interface of In0.5625Ga0.4375As with In0.25Al0.1875Ga0.5625As, coherently strained to (001)-oriented InP
functional: ML-HSE06 + SOC
remark: this method failed a lab check
valence band offset ΔEv (positive if lower in In0.25Al0.1875Ga0.5625As): 0.0 eV

Cd(0001)–HfC(001) interface
functional: ML-r2SCAN+rVV10
remark: this method failed a lab check
ideal work of separation: 1.3 J/m^2

Ba3Ga3Si3Ge2Ir8Pd12 [No. 25]
functional: ML-r2SCAN
estimated energy band gap: 0.0 eV

Ag(001) on CaZrO3(001) (orthorhombic perovskite structure)
functional: ML-r2SCAN+rVV10 with HSE06 band edges
ΦBn: 2.0 eV

interface of Si0.09375Ge0.90625 with Zn0.375Cd0.25Mg0.375S, coherently strained to (110)-oriented ZnS0.5Se0.5
functional: ML-HSE06 + SOC
remark: this method failed a lab check
valence band offset ΔEv (positive if lower in Zn0.375Cd0.25Mg0.375S): 2.5 eV

NiPd deposited on HfSiO4
functional: ML-r2SCAN
remark: a learned potential made the glass; this method failed a lab check
effective work function: 4.9 eV

Cu3Sn(021) deposited on TiO2(110) [P4_2/mnm]
functional: ML-r2SCAN+rVV10
remark: this method failed a lab check
ideal work of separation: 0.7 J/m^2

BaLa3Hf4Mo3N15 [No. 8]
functional: ML-r2SCANh
static εr: 35